Compound  Symmetry  Method  Result
Ru-Cu-Sc compound RuCu2Sc5  I4/mmm  ML-DFT-r2SCAN  elastic constant (C33) 129 GPa
Cr3Ge2O7F3  R3m  ML-r2SCAN+U+rVV10  density 4.55 g/cm³